| Compound | Symmetry | Functional | B<sub>0</sub> [GPa] |
|---|---|---|---|
| GeS<sub>18</sub>Ta<sub>2</sub>V<sub>7</sub> | No. 164 | ML-r2SCAN | 39.7 |
| Be4TlHgCl11 | I-4 | ML-r2SCAN | 10.3 |